Surrogate-model predictions

Fm-3m Cs2ZrCl6(111) on P21/m PbTi3O7(001) by ML-r²SCAN+rVV10 => interface separation energy 0.53 J/m^2
TiAl(101) on a scheelite-type PbWO4(001) substrate by ML-r²SCAN+rVV10 (remark: this method failed a lab check: a work of adhesion's change between two substrates) => work of interfacial separation per unit area 1.77 J/m^2
film of Ti(0001) [P6_3/mmc] on MgNb2O6(010) [Pbcn] by ML-r²SCAN+rVV10 (remark: this method failed a lab check: work of separation) => interface separation energy 3.18 J/m^2
film of TaMoN(001) [P4/nmm] on Cr3Si(100) [Pm-3n] by ML-r²SCAN+rVV10 => interface separation energy 3.37 J/m^2